Estimated by a model fitted to DFT

formula; symmetry; case; functional; remark; result
monoclinic hafnium dioxide; -; cadmium–arsenic complex (Cd_Hf–As_O); ML-predicted DFT-HSE06; shallow levels aren't counted; transition level (+/3+) below Ec 3.43 eV
4H-SiC; P63mc; As on C's site next to S on Si's site; estimated DFT-HSE06; shallow levels aren't counted; donor ionization energy (0/+) 0.08 eV
α-quartz SiO2; P3221; Zn on Si's site next to interstitial H; surrogate DFT-HSE06; -; pair binding energy (Zn_Si⁻ + H_i⁺ -> (Zn_Si–H_i)⁰, isolated defects minus complex) 2.26 eV
corundum (aluminium oxide); -; tin–silicon complex (Sn_Al–Si_Al); ML-DFT-HSE06; -; pair binding energy (Si_Al⁻ + Sn_Al⁻ -> (Si_Al–Sn_Al)²⁻, isolated defects minus complex) 1 eV
monoclinic zirconium oxide; -; lithium–barium complex (Li_Zr–Ba_Zr); ML-DFT-HSE06; shallow levels aren't counted; transition level (5−/3−) above Ev 2.71 eV